Machine-learning estimates, not calculations

- Pm-3m ZrRh3(110) on Cmc21 ZrGeTe4(010): ML-predicted r2SCAN+rVV10 (remark: this method failed a lab check: work of separation) work of separation 2.26 J/m²
- CoPt(100) [P4/mmm]/Ga(111) [Cmce] stack: ML-predicted r2SCAN+rVV10 work of separation 3.79 J/m²
- MoSi2(001) [I4/mmm]/HfS2(0001) [P-3m1] stack: ML-predicted r2SCAN+rVV10 (remark: this method failed a lab check: work of separation) work of separation 0.68 J/m²
- N-terminated tungsten carbide-structured TaN(10−12) with a Ca(111) overlayer: ML-predicted r2SCAN+rVV10 (remark: this method has passed no lab check, and failed one on pairs that react) work of separation 2.7 J/m²
- Dy(10-10) [P6_3/mmc]/BaSiO3(001) [P2_12_12_1] stack: ML-predicted r2SCAN+rVV10 (remark: this method failed a lab check: work of separation) work of separation 1.23 J/m²
- MoSi2(001) [I4/mmm]/BaNb7O9(001) [P4/mmm] stack: ML-predicted r2SCAN+rVV10 work of separation 1.37 J/m²
- I4/mcm W5Si3(110) on P-6m2 WN(0001): ML-predicted r2SCAN+rVV10 work of separation 6.04 J/m²
- Ni2Si(100) [Pnma]/Bi2O2S(021) [Pnnm] stack: ML-predicted r2SCAN+rVV10 (remark: this method failed a lab check: work of separation) work of separation 1.49 J/m²
- TmTl(100) [Pm-3m]/Nb3Sn(110) [Pm-3n] stack: ML-predicted r2SCAN+rVV10 work of separation 3.26 J/m²
- I4/mcm Cr5B3(112) on R-3m As(0001): ML-predicted r2SCAN+rVV10 work of separation 2.66 J/m²
- TiC(100) [Fm-3m]/PbCl2(100) [Pnma] stack: ML-predicted r2SCAN+rVV10 (remark: this method failed a lab check: work of separation) work of separation 0.36 J/m²
- Pm-3m SmRh(110) on R3m GeTe(11-20): ML-predicted r2SCAN+rVV10 (remark: this method failed a lab check: work of separation) work of separation 1.81 J/m²